# Machine-learning estimates for possibly hypothetical materials

Al0.375Ga0.625As/In0.9375Ga0.0625As0.625P0.375 on AlAs(001) / ML-HSE06 + spin-orbit coupling (remark: this method failed a lab check) / valence band offset ΔE_v (positive if lower in the second layer) -0.30 eV
interface of In0.0625Al0.9375As with Al0.5625Ga0.4375As, pseudomorphic on CdSe(001) / ML-HSE06 + spin-orbit coupling (remark: this method failed a lab check) / valence band offset ΔE_v (positive if lower in the second layer) -0.21 eV
In0.125Al0.5Ga0.375As/In0.3125Al0.6875As on Al0.9375Ga0.0625As(110) / ML-HSE06 + spin-orbit coupling (remark: this method failed a lab check) / valence band offset ΔE_v (positive if lower in the second layer) 0.00 eV
Al0.25Ga0.75P/Al0.625Ga0.375As0.5P0.5 on Al0.5625Ga0.4375As(001) / ML-HSE06 + spin-orbit coupling (remark: this method failed a lab check) / valence band offset ΔE_v (positive if lower in the second layer) 0.08 eV
In0.4375Ga0.5625As0.0625P0.9375/HgS on In0.625Ga0.375P(001) / ML-HSE06 + spin-orbit coupling (remark: this method failed a lab check) / valence band offset ΔE_v (positive if lower in the second layer) 0.12 eV
Zn0.5Cd0.5Se/CdSe on GaSb(110) / ML-HSE06 + spin-orbit coupling (remark: this method failed a lab check) / valence band offset ΔE_v (positive if lower in the second layer) 0.07 eV
interface of In0.75Ga0.25As0.4375P0.5625 with In0.75Ga0.25As, pseudomorphic on GaSb(110) / ML-HSE06 + spin-orbit coupling (remark: this method failed a lab check) / valence band offset ΔE_v (positive if lower in the second layer) -0.12 eV
interface of AlSb with GaAs0.1875Sb0.8125, pseudomorphic on GaSb(110) / ML-HSE06 + spin-orbit coupling (remark: this method failed a lab check) / valence band offset ΔE_v (positive if lower in the second layer) -0.37 eV
interface of In0.875Al0.0625Ga0.0625As with In0.5Al0.5As, pseudomorphic on InP(001) / ML-HSE06 + spin-orbit coupling (remark: this method failed a lab check) / valence band offset ΔE_v (positive if lower in the second layer) 0.34 eV
MgS0.5625Se0.3125Te0.125/InP on InP(110) / ML-HSE06 + spin-orbit coupling (remark: this method failed a lab check) / valence band offset ΔE_v (positive if lower in the second layer) -1.02 eV
interface of In0.8125Ga0.1875As with In0.4375Al0.5625As0.3125P0.1875Sb0.5, pseudomorphic on InP(001) / ML-HSE06 + spin-orbit coupling (remark: this method failed a lab check) / valence band offset ΔE_v (positive if lower in the second layer) -0.16 eV
interface of In0.5625Ga0.4375As with AlAs0.1875Sb0.8125, pseudomorphic on In0.9375Ga0.0625As(110) / ML-HSE06 + spin-orbit coupling (remark: this method failed a lab check) / valence band offset ΔE_v (positive if lower in the second layer) -0.05 eV